Surrogate-model predictions

## 2H-WS2 in P63/mmc, Sc on W's site next to Ti on W's site
surrogate HSE06 results
binding energy for E_F pinned at the conduction band's bottom: -1.72 eV

## monoclinic HfO2 in P21/c, nearest-neighbor pair of La in place of one Hf atom and Ba at a Hf site
ML-HSE06 results
energy released by the reaction Ba_Hf(0) + La_Hf(0) → Ba_Hf–La_Hf(0): 0.7 eV

## HfZrO4 in Pc, nearest-neighbor pair of Si on the Zr site and In replacing a Zr atom, an ordered alloy
ML-HSE06 results
binding energy for all-neutral constituents: 0.77 eV

## rhombohedral perovskite LaAlO3, iron at an aluminum site beside boron replacing an aluminum atom
ML-predicted HSE06 results
binding energy (positive if they attract) (Fermi level at the valence band's top): -0.13 eV

## litharge-type SnO, complex of a single Te atom replacing O and the Cd-on-Sn substitution at nearest-neighbour separation
estimated HSE06 results
reaction energy gain for Cd_Sn(0) + Te_O(0) + h⁺ → Cd_Sn–Te_O(+1): 0.43 eV

## monoclinic ZrO2 in P21/c, germanium on the zirconium site next to silicon substituting for oxygen
surrogate HSE06 results
binding energy of the pair in charge state -4: -0.08 eV

## zircon, ZrSiO4, Mo occupying one Si site next to La on the Zr sublattice
estimated HSE06 results
binding energy (positive if they attract) (between neutral defects): 3.84 eV

## wurtzite AlN, Mo on the Al sublattice and the W-on-Al substitution on neighbouring sites
ML-HSE06 results
binding energy, neutral complex from neutral partners: 0.9 eV

## zinc-blende AlAs, Te substituting for As next to interstitial Ni
ML-estimated HSE06 results
pair binding energy (Te_As(+1) + Ni_i(+1) → Te_As–Ni_i(+2)): -0.38 eV

## bixbyite In2O3, interstitial Cu next to interstitial Mn
ML-predicted HSE06 results
energy gain upon Cu_i(+1) + Mn_i(+1) → Cu_i–Mn_i(+2): 0.17 eV

## beta-Ga2O3 in C2/m, Sr on Ga's site next to interstitial vanadium (V, which isn't a vacancy)
ML-predicted HSE06 hybrid DFT results
binding energy of the complex for (Sr_Ga–vanadium_i) (q = +1) formed from Sr_Ga (q = -1) + vanadium_i (q = +2) (energy cost of separating the pair): 0.96 eV

## cubic Sc2O3, one Se atom in place of a host O atom adjacent to a single C atom replacing O
estimated HSE06 results
binding energy (positive if they attract) (Fermi level at the conduction band's bottom): 0.34 eV